Machine-learning estimates, not calculations

* Re (10-10) on a monoclinic Al2O3 (100) substrate: ML-predicted r2SCAN+rVV10 (remark: this method failed a lab check: work of separation) ideal work of separation (W_sep) 1.2 J/m2
* AlAs (100) on a MgAl2O4 (100) substrate: ML-predicted r2SCAN+rVV10 ideal work of separation (W_sep) 3 J/m2
* NdPt2 (100) on a BaO (100) substrate: ML-predicted r2SCAN+rVV10 (remark: this method failed a lab check: work of separation) ideal work of separation (W_sep) 1.5 J/m2
* VIr3 (100) on an Y2BiO2 (101) substrate: ML-predicted r2SCAN+rVV10 ideal work of separation (W_sep) 2.5 J/m2